These calculated values have been blurred a little, so none is exact.

Within the approximate HSE06 hybrid DFT approximation, the transition level above valence band (+4/+3) for the S_C–S_C center in 4H-silicon carbide (remark: S_C–S_C(+4) may not be converged) takes the value 1.45 eV.
Approximate r2SCAN meta-GGA transition level above valence band (-1/-2) for the Ge_Al–V_Al center in alpha-alumina (remark: Ge_Al–v_Al can rearrange into a lower defect): 1.07 eV.
The transition level above valence band (+2/0) for the Sb_Sn–Ta_Sn center in cassiterite (tin dioxide) (remark: at or just beyond a band edge in HSE06), according to approximate HSE06 hybrid DFT, is about 3.01 eV.
System: the Ga_Al–O_i center in corundum (alumina) (remark: the host may rearrange around Ga_Al–O_i(+2)); functional: approximate PBE0; transition level above valence band (+2/+1): 0.5 eV.
In the case of the Ca_Ga–Cl_O center in beta-gallium oxide, the transition level above valence band (+2/+1) from approximate r2SCAN meta-GGA is about 0.15 eV.
The value we adopt for the approximate r2SCAN meta-GGA transition level above valence band (+2/+1) of the Fe_Ga–H_i center in β-gallium oxide (C2/m, monoclinic) is about -0.1 eV.
The approximate HSE06 hybrid DFT prediction for the transition level above valence band (+2/+1) of the B_Si–N_O center in disilicon dinitride oxide (Si2N2O) (Cmc21, orthorhombic) is about 0.63 eV.
According to approximate PBE0, the transition level above valence band (+2/+1) for the F_O–Zr_La center in hexagonal lanthanum oxide equals about 4.93 eV.
Entry for the Y_Zr–H_i center in monoclinic zirconia: approximate HSE06 hybrid DFT transition level above valence band (0/-2) = 3.75 eV.
Turning to the C_N–In_Ga center in hexagonal gallium nitride, the approximate HSE06 hybrid DFT transition level above valence band (+3/0) amounts to about 0.48 eV.
The approximate HSE06 hybrid DFT data give the transition level above valence band (0/-1) for the point defect La_Zr in m-zirconia as 0.93 eV.
The transition level above valence band (0/-1) for the point defect Ti_Hf in zircon-type hafnium silicate, according to approximate HSE06 hybrid DFT, is 3.89 eV.
